crystal & method & remark & separation work [J/m^2] \\
\hline
Pm-3n Mo3Si(100) on P-4m2 AlInAs2(100) [zincblende (110)] & ML-r²SCAN+rVV10 & this method failed a lab check & 2.43 \\
Pmn21 Ag3PS4(110) on P63/mmc LiO(0001) & ML-r²SCAN+rVV10 & this method failed a lab check & 0.44 \\